Estimates, from a fitted model

Each compound, then its ML-estimated thermal conductivity [W m⁻¹ K⁻¹]
GeCl3, 1.34
NdHf6Si8Ni6, 10.4
La4Hf4Pd3O20, 2.79
ZnSnP1.39As0.61 (I-42d, #122), 3.99
GdGa3, 29.7
Ba2SeS4F2 (C2/c, #15), 0.98
Sm3Zn9AsP10, 2.21
ZrAsIr, 5.4
Al0.3In0.7As, 6.6
LiScTe2, 1.60
Nd3Al5O12, 8.3
Sn7Se8, 1.40
NaLaTi2S6, 0.79
Li0.7Ag0.3InSe2, 1.59
InAs0.24Sb0.76, 6.1
CuCr1.23Sn0.77S4, 1.34
LiGd3V2O10, 2.07
Er2Yb2Lu2Ge6O21, 3.58
TbCo4P12, 8.0
NaTa0.92Sb0.08GeO5, 2.32
Cu2.85Ag0.1SbSe4, 2.20
Zr1.12Ir0.98Sb0.855Mg0.045, 6.2
As2H13CN2O10, 1.00
Cu3NbS3.54Se0.46, 2.87